{"compound": "amorphous Zn0.6Ti0.4O1.4 on GaN", "method": "ML-r2SCAN with hybrid band edges", "remark": "a learned potential made the glass; this method failed a lab check", "electron barrier [eV]": 0.93}
{"compound": "film of a-Ti0.8Si0.2O1.71N0.19 on GaAs", "method": "ML-r2SCAN with hybrid band edges", "remark": "a learned potential made the glass; this method failed a lab check", "electron barrier [eV]": 0.77}
{"compound": "film of a-Sn0.6Nb0.4O2.2 on GaN", "method": "ML-r2SCAN with hybrid band edges", "remark": "a learned potential made the glass; this method failed a lab check", "electron barrier [eV]": 0.00}
{"compound": "amorphous Ga0.8Al0.2O1.5 on Ge", "method": "ML-r2SCAN with hybrid band edges", "remark": "a learned potential made the glass; this method failed a lab check", "electron barrier [eV]": 0.65}
{"compound": "amorphous Si0.9P0.1O1.55 on GaN", "method": "ML-r2SCAN with hybrid band edges", "remark": "a learned potential made the glass; this method failed a lab check", "electron barrier [eV]": 4.10}
{"compound": "film of a-Ta0.7Ga0.3O2.2 on 4H-SiC", "method": "ML-r2SCAN with hybrid band edges", "remark": "a learned potential made the glass; this method failed a lab check", "electron barrier [eV]": 0.47}
{"compound": "film of a-B0.9Si0.1O1.13N0.28 on WS2 monolayer", "method": "ML-r2SCAN with hybrid band edges", "remark": "a learned potential made the glass; this method failed a lab check", "electron barrier [eV]": 2.92}
{"compound": "amorphous La0.8Si0.2O1.6 on InAs", "method": "ML-r2SCAN with hybrid band edges", "remark": "a learned potential made the glass; this method failed a lab check", "electron barrier [eV]": 3.67}
{"compound": "film of a-AlO1.09N0.27 on GaN", "method": "ML-r2SCAN with hybrid band edges", "remark": "a learned potential made the glass; this method failed a lab check", "electron barrier [eV]": 2.16}
{"compound": "amorphous Ti0.8Tb0.2O1.9 on monolayer MoS2", "method": "ML-r2SCAN with hybrid band edges", "remark": "a learned potential made the glass; this method failed a lab check; 4f levels left out", "electron barrier [eV]": 0.92}
{"compound": "film of a-Ba0.7Sc0.3O1.15 on Si", "method": "ML-r2SCAN with hybrid band edges", "remark": "a learned potential made the glass; this method failed a lab check", "electron barrier [eV]": 1.19}
{"compound": "film of a-P0.7Al0.3O2.2 on InGaAs2", "method": "ML-r2SCAN with hybrid band edges", "remark": "a learned potential made the glass; this method failed a lab check", "electron barrier [eV]": 4.92}
{"compound": "film of a-Ti0.8Ta0.2O2.1 on GaN", "method": "ML-r2SCAN with hybrid band edges", "remark": "a learned potential made the glass; this method failed a lab check", "electron barrier [eV]": 0.73}
{"compound": "film of a-Zr0.8Nb0.2O2.1 on InGaAs2", "method": "ML-r2SCAN with hybrid band edges", "remark": "a learned potential made the glass; this method failed a lab check", "electron barrier [eV]": 1.97}
{"compound": "film of a-Al0.7Ga0.3O1.09N0.27 on InGaSb2", "method": "ML-r2SCAN with hybrid band edges", "remark": "a learned potential made the glass; this method failed a lab check", "electron barrier [eV]": 1.99}
{"compound": "amorphous Ta0.9Sn0.1O2.45 on monolayer MoS2", "method": "ML-r2SCAN with hybrid band edges", "remark": "a learned potential made the glass; this method failed a lab check", "electron barrier [eV]": 1.05}
{"compound": "film of a-Nb0.8Gd0.2O2.3 on GaN", "method": "ML-r2SCAN with hybrid band edges", "remark": "a learned potential made the glass; this method failed a lab check", "electron barrier [eV]": 0.94}
{"compound": "amorphous Y0.7Nb0.3O1.8 on SiGe", "method": "ML-r2SCAN with hybrid band edges", "remark": "a learned potential made the glass; this method failed a lab check", "electron barrier [eV]": 1.41}
{"compound": "film of a-Hf0.7Ti0.3O1.45N0.36 on MoS2 monolayer", "method": "ML-r2SCAN with hybrid band edges", "remark": "a learned potential made the glass; this method failed a lab check", "electron barrier [eV]": 1.33}
{"compound": "film of a-In0.6Si0.4O1.46N0.16 on GaN", "method": "ML-r2SCAN with hybrid band edges", "remark": "a learned potential made the glass; this method failed a lab check", "electron barrier [eV]": -0.22}
{"compound": "film of a-B0.6Si0.4O1.24N0.31 on GaN", "method": "ML-r2SCAN with hybrid band edges", "remark": "a learned potential made the glass; this method failed a lab check", "electron barrier [eV]": 4.18}
{"compound": "film of a-Hf0.8Y0.2O1.16N0.5 on GaN", "method": "ML-r2SCAN with hybrid band edges", "remark": "a learned potential made the glass; this method failed a lab check", "electron barrier [eV]": 1.14}
{"compound": "film of a-Si0.7Ta0.3O2.15 on SiGe", "method": "ML-r2SCAN with hybrid band edges", "remark": "a learned potential made the glass; this method failed a lab check", "electron barrier [eV]": 1.95}
{"compound": "film of a-Si0.8Al0.2O1.9 on MoS2 monolayer", "method": "ML-r2SCAN with hybrid band edges", "remark": "a learned potential made the glass; this method failed a lab check", "electron barrier [eV]": 2.96}
{"compound": "film of a-SiO1.71N0.19 on GaP", "method": "ML-r2SCAN with hybrid band edges", "remark": "a learned potential made the glass; this method failed a lab check", "electron barrier [eV]": 3.28}
{"compound": "film of a-In0.6Ba0.4O1.3 on InGaAs2", "method": "ML-r2SCAN with hybrid band edges", "remark": "a learned potential made the glass; this method failed a lab check", "electron barrier [eV]": 0.55}
{"compound": "amorphous Ga0.5Sc0.5O0.91N0.39 on 4H-SiC", "method": "ML-r2SCAN with hybrid band edges", "remark": "a learned potential made the glass; this method failed a lab check", "electron barrier [eV]": -0.25}
{"compound": "film of a-Hf0.6Nb0.4O2.2 on WSe2 monolayer", "method": "ML-r2SCAN with hybrid band edges", "remark": "a learned potential made the glass; this method failed a lab check", "electron barrier [eV]": 0.30}
{"compound": "film of a-SiO0.44N1.04 on InP", "method": "ML-r2SCAN with hybrid band edges", "remark": "a learned potential made the glass; this method failed a lab check", "electron barrier [eV]": 3.19}
{"compound": "film of a-Mg0.8In0.2O1.1 on Si", "method": "ML-r2SCAN with hybrid band edges", "remark": "a learned potential made the glass; this method failed a lab check", "electron barrier [eV]": 0.17}
{"compound": "amorphous Ti0.9Ca0.1O1.9 on 4H-SiC", "method": "ML-r2SCAN with hybrid band edges", "remark": "a learned potential made the glass; this method failed a lab check", "electron barrier [eV]": -0.41}
{"compound": "film of a-Ca0.7Ta0.3O1.45 on InSb", "method": "ML-r2SCAN with hybrid band edges", "remark": "a learned potential made the glass; this method failed a lab check", "electron barrier [eV]": 3.17}